{"formula": "Ti3Nb14IrRu2", "sg": "#71", "xc": "ML-r²SCAN", "hydrostatic bulk modulus [GPa]": 188}